A fitted model's guesses for known or invented materials.

ML-r2SCAN+U gives Mn(SeO4)F [#2] an electron effective mass of 3 m_e.
ML-r2SCAN+rVV10 predicts that C40H16Te2N8O2 [#5] has an electron effective mass of 4 m_e.